- CuK4CsAs2 [P6_3/mmc, hexagonal]: ML-r²SCAN+rVV10 electron DOS mass mde 0.236 m_e